Surrogate-model predictions for known or invented materials (not calculations):

Y$_5$SbTe$_4$(100) slab in #87 by ML-r²SCAN+rVV10 -> γ$_{surf}$ 0.65 J/m2
CsLaIr$_4$Si$_4$(001) slab in #123 by ML-DFT (r2SCAN) -> γ$_{surf}$ 0.36 J/m2
Rb$_5$AgP$_2$(013) slab in #71 by ML-DFT (r2SCAN) -> γ$_{surf}$ 0.23 J/m2
RaIn$_2$S$_4$(110) slab in #62 by ML-r²SCAN+rVV10 -> γ$_{surf}$ 0.67 J/m2
PdHfNb$_2$S$_6$(10-17) slab in #148 by ML-DFT (r2SCAN) -> γ$_{surf}$ 0.45 J/m2
TbAsO$_4$(100) slab in #141 by ML-DFT (r2SCAN) -> γ$_{surf}$ 0.71 J/m2
Ca$_5$Ni$_2$Pd$_3$N$_5$(113) slab in #131 by ML-DFT (r2SCAN) -> γ$_{surf}$ 1.28 J/m2
Ag$_8$InAl$_7$O$_{16}$(01-12) slab in #166 by ML-DFT (r2SCAN) -> γ$_{surf}$ 0.92 J/m2